| crystal | symmetry | system | theory | percentage of lattice thermal conductivity from wave-like tunnelling |
|---|---|---|---|---|
| Fe(IO3)(OLi) | Pnma, orthorhombic | at T = 300 K | ML-r²SCAN+rVV10 | 19.3 |